These calculated values have been blurred a little, so none is exact

approximate HSE run on β-silicon nitride, hafnium-boron pair (Hf_Si–B_Si) (remark: some electrons of B_Si–Hf_Si(-2) may be the host's own) finished: transition level above valence band (-1/-2) = 5.58 eV
approximate HSE run on β-Ga2O3 in C2/m, Ge on Ga's site next to a vacancy of O (remark: at or just beyond a band edge in HSE06) finished: transition level above valence band (+1/-1) = 5.08 eV
approximate HSE run on 4H-silicon carbide, fluorine-titanium pair (F_i–Ti_Si) finished: transition level above valence band (+1/-1) = 0.86 eV
approximate HSE run on monoclinic hafnium oxide in P21/c, magnesium-calcium pair (Mg_Hf–Ca_Hf) (remark: the host may rearrange around Ca_Hf–Mg_Hf(-2); Ca_Hf–Mg_Hf(-4) may not be converged) finished: transition level above valence band (-2/-4) = 1.79 eV
approximate HSE run on wurtzite AlN in P63mc, Ca on Al's site next to Zr on Al's site finished: transition level above valence band (0/-1) = 5.29 eV
approximate HSE run on alpha-Al2O3 in R-3c, interstitial Cu finished: transition level above valence band (+3/+2) = 0.91 eV
approximate HSE run on ordered Hf0.5Zr0.5O2 in Pc, vacancy-scandium pair (v_O–Sc_Hf), ordered alloy phase finished: transition level above valence band (-1/-2) = 5.22 eV
approximate HSE run on cubic scandium oxide, silicon-nitrogen pair (Si_Sc–N_O) finished: transition level above valence band (+2/+1) = 1.76 eV